Estimates for ideal, clean interfaces

## CuAu(101) coating on B-terminated TiB₂(0001)
ML-predicted r2SCAN+rVV10 results
remark: this method has passed no lab check, and failed one on pairs that react
separation work: 3.3 J/m^2